Estimates for ideal, clean interfaces

Formula & Method & Remark & W_sep [J m-2] \\
\hline
hexagonal Zn(0001)/orthorhombic SnS(100) interface & ML-predicted r²SCAN+rVV10 & this method failed a lab check: work of separation & 0.6 \\